Machine-learning estimates, not calculations

a niobium gallium carbide (0001) [P6$_{3}$/mmc]/tantalum nitride (11$\bar{2}$0) [P$\bar{6}$2m] stack was studied in ML-predicted r2SCAN+rVV10, where its work of separation W$_{sep}$ equals 4.52 J/m².

Within ML-predicted r2SCAN+rVV10, R-3m CuAlO2(01-12) on C2/c NdB3O6(10-1) is found to have a work of separation W$_{sep}$ of 0.89 J/m².

a LaGa$_{2}$(10$\bar{1}$2) [P6/mmm]/NdHg(100) [Pm$\bar{3}$m] stack was studied in ML-predicted r2SCAN+rVV10, where its work of separation W$_{sep}$ equals 2.32 J/m².

a ScPt(110) [Pm$\bar{3}$m]/bismuth selenide (0001) [R$\bar{3}$m] stack was studied in ML-predicted r2SCAN+rVV10 (remark: this method failed a lab check: work of separation), where its work of separation W$_{sep}$ equals 1.2 J/m².

a LaCd(110) [Pm$\bar{3}$m]/lanthanum ferrite (100) [Pnma] stack was studied in ML-predicted r2SCAN+rVV10 (remark: this method failed a lab check: work of separation), where its work of separation W$_{sep}$ equals 2.26 J/m².

Pnnm Pd2B(110) on Immm CsS(011) was studied in ML-predicted r2SCAN+rVV10 (remark: this method failed a lab check: work of separation), where its work of separation W$_{sep}$ equals 0.75 J/m².

Within ML-predicted r2SCAN+rVV10, a zirconium germanate (112) [I4$_{1}$/a]/Zr$_{2}$N$_{2}$S(0001) [P6$_{3}$/mmc] stack is found to have a work of separation W$_{sep}$ of 2.72 J/m².

a TbHg(100) [Pm$\bar{3}$m]/ditantalum boride (001) [I4/mcm] stack was studied in ML-predicted r2SCAN+rVV10, where its work of separation W$_{sep}$ equals 3.48 J/m².